According to ML-r²SCAN+rVV10, glassy SiO2-BaO-ZrO2-SrO (18 mol% BaO, 13 mol% ZrO2 and 9 mol% SrO, balance SiO2) (remark: a learned potential made the glass) has a formation energy of -3.19 eV/atom.
According to ML-r²SCAN+rVV10, glassy Ta2O5-Al2O3-ZrO2-ZnO (29.7 mol% Ta2O5, 23.2 mol% ZnO and 15.2 mol% Al2O3, balance ZrO2) (remark: a learned potential made the glass) has a formation energy of -3.05 eV/atom.
According to ML-DFT-r2SCAN, glassy B89Ni11 (remark: a learned potential made the glass) has a formation energy of 0.08 eV/atom.
According to ML-DFT-r2SCAN, melt-quenched amorphous Fe44Co28B18Ti10 (remark: a learned potential made the glass) has a formation energy of -0.04 eV/atom.
At the ML-r²SCAN+rVV10 level, glassy Ge80S17Ag3 (remark: a learned potential made the glass) shows a formation energy of 0.10 eV/atom.
According to ML-DFT-r2SCAN, melt-quenched amorphous Fe57B28Zr15 (remark: a learned potential made the glass) has a formation energy of -0.09 eV/atom.
According to ML-r²SCAN+rVV10, glassy C40H36Mg24 (density 1.954 g/cm³) (remark: a learned potential made the glass) has a formation energy of -0.04 eV/atom.
At the ML-r²SCAN+rVV10 level, glassy Se85Ge12Sb3 (remark: a learned potential made the glass) shows a formation energy of -0.03 eV/atom.
At the ML-r²SCAN+rVV10 level, glassy In2O3-SnO2-GeO2 (32 mol% SnO2 and 8 mol% GeO2, balance In2O3) (remark: a learned potential made the glass) shows a formation energy of -1.77 eV/atom.
According to ML-r²SCAN+rVV10, melt-quenched amorphous Cu84Zr16 (density 3.090 g/cm³) (remark: a learned potential made the glass) has a formation energy of 0.24 eV/atom.
According to ML-r²SCAN+rVV10, amorphous Ge25Si9Te36Se30 (remark: a learned potential made the glass) has a formation energy of -0.10 eV/atom.
According to ML-r²SCAN+rVV10, amorphous Al36Lu34Hf18Nb12 oxide (remark: a learned potential made the glass) has a formation energy of -3.47 eV/atom.
At the ML-DFT-r2SCAN level, melt-quenched amorphous Co65Fe18B10Zr7 (remark: a learned potential made the glass) shows a formation energy of 0.00 eV/atom.
According to ML-r²SCAN+rVV10, amorphous Ge56In19Te25 (remark: a learned potential made the glass) has a formation energy of 0.02 eV/atom.
According to ML-r²SCAN+rVV10, amorphous Fe82Ti11P7 oxide (remark: a learned potential made the glass) has a formation energy of -2.27 eV/atom.
According to ML-r²SCAN+rVV10, glassy Al81C10N9 (density 2.272 g/cm³) (remark: a learned potential made the glass) has a formation energy of -0.02 eV/atom.